Surrogate-model predictions

Compound, Method, Remark, Separation work [J/m2]
Y4C5 (010) covered by Li (111), ML-predicted r2SCAN+rVV10, -, 2.16
orthorhombic BiVO4 (010) covered by BaAg5 (11-21), ML-predicted r2SCAN+rVV10, this method failed a lab check: work of separation, 0.87
SiO2 (100) [I-42d] covered by tetragonal MoO2 (100), ML-predicted r2SCAN+rVV10, this method failed a lab check: work of separation, 2.63
NaMgF3 (010) covered by cubic ZnS (110), ML-predicted r2SCAN+rVV10, -, 0.59
Ti2InN (0001) covered by monoclinic MoO2 (010), ML-predicted r2SCAN+rVV10, -, 4.14
Si (110) covered by CaGeN2 (110), ML-predicted r2SCAN+rVV10, -, 2.04
KPrO2 (0001) covered by CaIr2P2 (0001), ML-predicted r2SCAN+rVV10, -, 0.72
AlN (0001)A covered by SrMg2N2 (0001), ML-predicted r2SCAN+rVV10, -, 2.39